According to ML-r²SCAN and r²SCAN+rVV10, InBiS3 (Cmc21) has an εs of 25.7.
According to ML-r2SCAN, B3P4PbF4 (P1, no. 1) has an estimated VBM–CBM gap of 1.63 eV.
At the ML-r2SCAN level, Sc7Mn8GaCo16 (I4/mmm) shows a B0 of 145 GPa.
According to ML-HSE06 with spin–orbit coupling, the Al0.5625Ga0.4375As0.6875P0.3125/In0.0625Al0.125Ga0.8125P interface (substrate: Ge(110)) (remark: this method failed a lab check) has an Ec(second layer) - Ec(first layer) of -0.07 eV.
At the ML-r2SCAN level, Sc2Mg3Sb2 (Cmmm, no. 65) shows an estimated VBM–CBM gap of 0.00 eV.
At the ML-r²SCAN with HSE06 band edges level, an InBi contact on CdZnTe2 (110) (remark: this method failed a lab check) shows a barrier height ΦBn of 0.72 eV.
According to ML-r2SCAN, a Lu3Ta gate on a-ZrO2, interfacial oxygen 4.5 nm⁻² (remark: a learned potential made the glass; this method failed a lab check) has an effective metal work function of 3.50 eV.
According to ML-r2SCAN, BaSr(CN2)Cl2 (Cm, no. 8) has an estimated VBM–CBM gap of 4.64 eV.